Crystal & Symmetry & Case & Functional & Ionization potential [eV] \\
\hline
Hg2Br3F13 & P-1 & (01-1) face & ML-r²SCAN & 8.5 \\
RuScSr2O6 & C2/m & (110) face & ML-r²SCAN & 3.5 \\